At the ML-r²SCAN+U level, doubly ordered perovskite NaYNiWO$_6$ shows a saturation magnetization of 0.00 T.
At the ML-r²SCAN + SOC level, CaYInSe4 [Cc] shows a conduction-band spin splitting Δ$_c$ of 0 meV.
According to ML-r2SCAN, Ca2La3Nb6In [Cmcm] has a bulk modulus of elasticity of 55 GPa.
According to ML-r²SCAN+U, InFe$_3$Ni$_2$TeO$_{12}$ [P-31c] has a formation energy per atom including spin-orbit coupling of -1.4 eV atom⁻¹.